Surrogate-model predictions

With surrogate HSE, we obtain for Te on Si's site next to Te on Si's site in 4H-SiC (P63mc) a binding energy E$_b$ ($\mathrm{Te_{Si}}^{2+}$ + $\mathrm{Te_{Si}}^{2+}$ ⇌ ($\mathrm{Te_{Si}}$-$\mathrm{Te_{Si}}$)$^{4+}$, energy cost of separating the pair) of -1.87 eV.
With surrogate HSE, we obtain for the $\mathrm{Si_{Al}}$–$\mathrm{Li_{i}}$ pair in sapphire (Al$_2$O$_3$) a binding energy E$_b$ ($\mathrm{Si_{Al}}^{1-}$ + $\mathrm{Li_{i}}^{1+}$ ⇌ ($\mathrm{Si_{Al}}$-$\mathrm{Li_{i}}$)$^{0}$, energy cost of separating the pair) of 1.47 eV.